- monoclinic AuIr7Mg7Na3Nd14O43 (P21/c, #14): ML-PBEsol+U sum of IR intensities 27073 km/mol
- rhombohedral KNa3Nd4S8 (R-3, #148): ML-r²SCAN+rVV10 and r²SCAN sum of IR intensities 5947 km/mol
- tetragonal As6BeHgMgSi2 (P-4m2, #115): ML-r2SCAN sum of IR intensities 2046 km/mol
- orthorhombic B2Ba4N4O (Cmce, #64): ML-r2SCAN sum of IR intensities 10279 km/mol
- orthorhombic CNOTl (Pbcm, #57): ML-r2SCAN sum of IR intensities 2572 km/mol
- BaPr2PtO5 (P4/mbm): ML-r²SCAN and HSE06 sum of IR intensities 7447 km/mol
- monoclinic As2O8SrZr (C2/m, #12): ML-r2SCAN sum of IR intensities 9526 km/mol
- monoclinic Ca5O6Zn (C2/m, #12): ML-r²SCAN and HSE06 sum of IR intensities 8325 km/mol
- tetragonal BiNO (I4/mmm, #139): ML-r²SCAN+rVV10 and r²SCAN sum of IR intensities 2465 km/mol
- triclinic Co2Mg3O20W6 (P-1, #2): ML-r²SCAN+U and HSE06 sum of IR intensities 27407 km/mol
- rhombohedral Ca3K2O9Sb2 (R32, #155): ML-r2SCAN sum of IR intensities 9224 km/mol
- tetragonal Bi2ClHoO4 (P4/mmm, #123): ML-r2SCAN sum of IR intensities 6811 km/mol
- Si3P4 (Cmcm): ML-r2SCAN sum of IR intensities 2621 km/mol
- orthorhombic ClCs3F6 (Immm, #71): ML-r²SCAN and HSE06 sum of IR intensities 2380 km/mol
- cubic Cu3La3Sb4 (I-43d, #220): ML-r2SCAN sum of IR intensities 1513 km/mol
- orthorhombic Ba2Cu2GaGdO7 (Ima2, #46): ML-r²SCAN and HSE06 sum of IR intensities 8376 km/mol
- tetragonal GeN4SiSr2 (I-4, #82): ML-r2SCAN sum of IR intensities 8635 km/mol
- rhombohedral La3O6Y (R-3, #148): ML-r2SCAN sum of IR intensities 9322 km/mol
- Cs3MnH7 (P4/mbm): ML-r²SCAN+U and HSE06 sum of IR intensities 12551 km/mol
- Zn2DyRuS6 (P21/c): ML-r²SCAN and HSE06 sum of IR intensities 4882 km/mol
- tetragonal Cr6O24Si3Sn3W (P42nm, #102): ML-r²SCAN+U and HSE06 sum of IR intensities 29746 km/mol
- triclinic AgCuO4Y2 (P-1, #2): ML-r2SCAN sum of IR intensities 5101 km/mol
- Ca6HfSe7S (P1): ML-r²SCAN+rVV10 and r²SCAN sum of IR intensities 5119 km/mol
- orthorhombic F5SbSr (Pbcm, #57): ML-r²SCAN and HSE06 sum of IR intensities 1931 km/mol